formula; space group; case; functional; remark; transition level below conduction band (+1/0) [eV]
orthorhombic Ba5N6Si2; P212121, no. 19; P substituting for Si (P_Si); ML-DFT-HSE06; further charges may be stable; 0.02
tetragonal Ag2CdSiTe4; I-42m, no. 121; In substituting for Cd (In_Cd); ML-r2SCAN+rVV10 with HSE06 band edges; further charges may be stable; 0.09
monoclinic Cl6H5O2Sb; C2/c, no. 15; Cl interstitial (Cl_i); ML-DFT-HSE06; further charges may be stable; 1.80
monoclinic RhP2 (rhodium diphosphide); P21/c, no. 14; Se substituting for P (Se_P); ML-r2SCAN with HSE06 band edges; further charges may be stable; 0.02
Ag2BeSiSe4; I-4; Sb on Si's site; ML-DFT-HSE06; further charges may be stable; 1.20
MgHg2S3; Imm2; interstitial H; ML-r2SCAN+rVV10 with HSE06 band edges; further charges may be stable; 0.00
trigonal Ag2AlGaO4; P-3m1, no. 164; interstitial H (H_i); ML-DFT-HSE06; further charges may be stable; 0.11
monoclinic Li4O5Sr; C2/m, no. 12; F substituting for O (F_O); ML-r2SCAN with HSE06 band edges; further charges may be stable; 3.59
tetragonal ZnGeN2 (zinc germanium nitride); I-42d, no. 122; N interstitial (N_i); ML-r2SCAN with HSE06 band edges; further charges may be stable; 1.07
monoclinic AsCa2P3Si2; C2, no. 5; Si on the As site (Si_As); ML-r2SCAN with HSE06 band edges; further charges may be stable; 1.26
hexagonal Cs2S2 (dicesium disulfide); P-62m, no. 189; Ba substituting for S (Ba_S); ML-r2SCAN+rVV10 with HSE06 band edges; further charges may be stable; 1.09
tetragonal AuCsGeS4; P42/mnm, no. 136; Ge on the Au site (Ge_Au); ML-r2SCAN with HSE06 band edges; further charges may be stable; 1.47
monoclinic CdSe2Zn; Cm, no. 8; Ga substituting for Zn (Ga_Zn); ML-r2SCAN+rVV10 with HSE06 band edges; further charges may be stable; 0.00
Sc6WO12; R-3; interstitial Au; ML-DFT-HSE06; further charges may be stable; 1.40
monoclinic Al6Ba5O14; P21/c, no. 14; Al on the Ba site (Al_Ba); ML-r2SCAN with HSE06 band edges; further charges may be stable; 1.15
SrAgScS3; P21/m; N on S's site; ML-r2SCAN+rVV10 with HSE06 band edges; further charges may be stable; 1.75
tetragonal O5SiZn3; P4/nmm, no. 129; As substituting for Si (As_Si); ML-DFT-HSE06; further charges may be stable; 0.41
monoclinic Ag2CdSe3SiTe; Cm, no. 8; Gd substituting for Cd (Gd_Cd); ML-r2SCAN with HSE06 band edges; "further charges may be stable; 4f levels left out"; 0.02
tetragonal Ba2N2Zn; I4/mmm, no. 139; C substituting for N (C_N); ML-DFT-HSE06; further charges may be stable; 0.82
orthorhombic CuPS2; Pnma, no. 62; S interstitial (S_i); ML-DFT-HSE06; further charges may be stable; 1.60
triclinic C13H22O; P-1, no. 2; O on the C site (O_C); ML-r2SCAN+rVV10 with HSE06 band edges; further charges may be stable; 4.97
monoclinic Cd3(AsO4)2 (cadmium arsenate); P21/c, no. 14; Tb substituting for Cd (Tb_Cd); ML-DFT-HSE06; "further charges may be stable; 4f levels left out"; 0.00
rhombohedral AgGaO2 (silver gallium oxide); R-3m, no. 166; Ag interstitial (Ag_i); ML-DFT-HSE06; further charges may be stable; 0.03
Ag3TaS4; P-43m; interstitial S; ML-DFT-HSE06; further charges may be stable; 2.93
tetragonal Hf3O8Zr; P4/nmm, no. 129; N substituting for O (N_O); ML-r2SCAN with HSE06 band edges; further charges may be stable; 3.79
CaZnSi2O6; C2/c; F on O's site; ML-DFT-HSE06; further charges may be stable; 0.87
tetragonal Hf2N2O; I4/mmm, no. 139; As substituting for O (As_O); ML-DD-RSH-CAM; further charges may be stable; 2.41
CaS; F-43m; P on S's site; ML-r2SCAN+rVV10 with HSE06 band edges; further charges may be stable; 3.20
monoclinic AgCuO2; C2/m, no. 12; Cl substituting for O (Cl_O); ML-DFT-HSE06; further charges may be stable; 0.39
Ca3Gd4Al3CrO15; Fmm2; Ca on Gd's site; ML-r2SCAN with HSE06 band edges; further charges may be stable; 4.38
monoclinic Ge5Si11; Cm, no. 8; P substituting for Ge (P_Ge); ML-DFT-HSE06; further charges may be stable; 0.02
orthorhombic ZrO2 (zirconia); Pca21, no. 29; Cr substituting for Zr (Cr_Zr); ML-DFT-HSE06; further charges may be stable; 4.33